Estimated by a model fitted to DFT

Cmc21 WP2(010) on Im-3m Nb(100) was studied in ML-r2SCAN+rVV10, where its work of separation equals 4.78 J/m².

Within ML-r2SCAN+rVV10, tetragonal Mo₂B(101) with a fcc Rh(100) overlayer is found to have a work of separation of 5.76 J/m².

Within ML-r2SCAN+rVV10, Cmcm HfTe5(010) on Fm-3m SnTe(111) (remark: this method failed a lab check: work of separation) is found to have a work of separation of 0.27 J/m².

cubic RuAl(110) with a hexagonal LaCu₂(0001) overlayer was studied in ML-r2SCAN+rVV10, where its work of separation equals 3.25 J/m².

orthorhombic Ir₂Si(001) with a hexagonal Nb₄AlC₃(0001) overlayer was studied in ML-r2SCAN+rVV10, where its work of separation equals 5 J/m².

cubic SiGe(110) with a C15 HfMo₂(110) overlayer was studied in ML-r2SCAN+rVV10 (remark: this method failed a lab check: work of separation), where its work of separation equals 4.29 J/m².

cubic CdSe(110) with a cubic TbHg(110) overlayer was studied in ML-r2SCAN+rVV10 (remark: this method failed a lab check: work of separation), where its work of separation equals 1.47 J/m².

Within ML-r2SCAN+rVV10, tetragonal HfH₂(112) with a CrB-type NiB(010) overlayer is found to have a work of separation of 2.73 J/m².